crystal & theory & remark & density [g/cm³] \\
\hline
amorphous Sr₂₃Te₂₉Se₄₈ & ML-r²SCAN+rVV10 & a learned potential made the glass & 5.01 \\
amorphous As₁₀Se₅S₈₅ & ML-r²SCAN+rVV10 & a learned potential made the glass & 2.34 \\
amorphous 73.8ZnO·23.6MgO·2.6In₂O₃ & ML-r²SCAN+rVV10 & a learned potential made the glass & 5.03 \\
amorphous W₈₄B₁₆ & ML-r2SCAN & a learned potential made the glass & 16.65 \\
amorphous Si₀.₇Ca₀.₃O₀.₆₆₄N₀.₆₉₁ & ML-r²SCAN+rVV10 & a learned potential made the glass & 2.87 \\
amorphous Te₅Se₉₅ & ML-r²SCAN+rVV10 & a learned potential made the glass & 4.28 \\
amorphous Si80P17W3 oxide & ML-r²SCAN+rVV10 & a learned potential made the glass & 2.41 \\
amorphous Co₇₄Zr₂₆ & ML-r2SCAN & a learned potential made the glass & 8.17 \\